A fitted model's guesses.

## Mg2TeO (P3m1), at 300 K
ML-r2SCAN+rVV10 results
median lifetime (heat carriers): 7.6 ps

## Sc4Ti2Ni3O11 (Cm, #8), T/K = 300
ML-r2SCAN+U results
median lifetime (heat carriers): 14.7 ps